Machine-learning estimates, not calculations

orthorhombic bismuth indate (010) with a pyrite-type palladium diarsenide (110) overlayer
functional: estimated r2SCAN+rVV10
remark: this method failed a lab check: work of separation
work of separation: 1.07 J/m²